According to ML-r2SCAN+rVV10, TaGe2(0001) covered by trigonal SiO2(10-11) (remark: this method failed a lab check) has a work of separation per unit area of 2.2 J/m^2.
According to an ML model of the study of adsorption in HSE06+D4 (starting from r2SCAN's structures), the InLa3O6 (011) surface (Pcca) has an adsorption energy E_ads of OH calculated using HSE06 with the D4 dispersion correction of 0.9 eV.
At the ML-DFT-r2SCAN level, a WRh3 contact to Ga2AsP(001) shows an interfacial energy per unit area (γ_int) of 0.6 J/m^2.
According to ML-r2SCAN+rVV10, N and O on each other's sites in C16H22N2O4S (P1) (charge: 0) has a swap energy ΔE_swap for two nearby atoms of 1.1 eV.
According to ML-r2SCAN+rVV10 with HSE06 band edges, an In(101)/KCl(001) (rock salt structure) stack has a Schottky barrier height for electrons of 2.7 eV.
At the ML-r2SCAN+U level, In2Sr3Se4S2O18 (R-3c) (temp. 300 K) shows a monoisotopic lattice thermal conductivity of 1.1 W/mK.
At the ML-r2SCAN+rVV10 level, TlBiS2(01-12) covered by TiGe2(001) (remark: this method failed a lab check) shows a work of separation per unit area of 1.1 J/m^2.
According to an ML model of a learned potential, non-crystalline AsSbTe (atomic ratio As:Sb:Te = 33:12:55) has a dens. of 5.6 g/cc.